Surrogate-model predictions

1. polar orthorhombic HfO2 in Pca21, complex of an extra Ni atom between lattice sites and one C atom in place of a host Hf atom at nearest-neighbour separation: ML-estimated HSE06 binding energy of the +2 complex 1.96 eV
2. 4H-SiC, Fe-for-Si substitution next to a vanadium-for-Si substitution: ML-estimated HSE06 E_bind for neutral pair from neutral constituents (energy released on pairing) 0.72 eV